In place of calculations or measurements, all entries below give a machine-learned model's estimate of what the named method would yield. Some random noise has been added.

[ML-HSE06 hybrid DFT] The trapping energy (energy released when the neutral cluster binds one more neutral interstitial) for the dopant-decorated vacancy PV in diamond-cubic Ge (Fd-3m) after capturing a single silver interstitial is 3.90 eV.
The value we adopt for the ML-HSE06 hybrid DFT interstitial detachment energy (cost of moving the added interstitial far from the cluster, all species neutral) of the tungsten interstitial attached to a vacancy with one P on neighbouring lattice sites in α-Ge is 3.6 eV.
At the ML-HSE06 hybrid DFT level, the binding energy (positive = bound) for neutral defects for interstitial Cu next to interstitial vanadium in diamond-cubic Ge (Fd-3m) is 1.1 eV.
[ML-HSE06 hybrid DFT] The pair binding energy (positive = bound) for neutral pair from neutral constituents for a defect pair of a N-for-Si substitution and a Be-for-Ge substitution in zinc-blende Si0.5Ge0.5 (No. 216, ordered mixed crystal) is 1.73 eV.
Question: For the S$_\text{i}$–S$_\text{Ge}$ center in α-germanium, what is the association energy (neutral pair from neutral constituents, > 0 is attractive) in ML-HSE06 hybrid DFT? Answer: about 1.54 eV.
For reference, the ML-HSE06 hybrid DFT neutral-interstitial binding energy for a single hafnium interstitial bound to the Ga4V complex in diamond cubic Si (Fd-3m) is about 2.5 eV.
When Se_Si-Cu_Si in zincblende Si0.5Ge0.5 (an ordered alloy) is treated with ML-HSE06 hybrid DFT, the binding energy (positive if they attract) (between neutral defects) is 1.4 eV.
For interstitial Ni next to interstitial S in diamond cubic Si (Fd-3m), the ML-HSE06 hybrid DFT binding energy (positive if they attract) (between neutral defects) is 1.08 eV.
For interstitial Ni next to interstitial Ta in diamond-cubic Ge (Fd-3m), we find the ML-HSE06 hybrid DFT E_bind (neutral pair from neutral constituents, > 0 is attractive) to be about 1.16 eV.
Density functional theory with ML-HSE06 hybrid DFT puts the interstitial trapping energy for one nickel atom in an interstitial position attached to a vacancy whose nearest neighbours include one As in diamond cubic Si (Fd-3m) (remark: all defects neutral) at 3.5 eV.
ML-HSE06 hybrid DFT puts the binding energy (isolated defects minus complex) for neutral defects for Ni on Ge's site next to interstitial F in zinc-blende SiGe (F-43m, an ordered alloy) at 0.8 eV.
The ML-HSE06 hybrid DFT prediction for the pair binding energy (positive = bound) for neutral pair from neutral constituents of Nb on Si's site next to interstitial Li in diamond cubic Si (Fd-3m) is 0.8 eV.
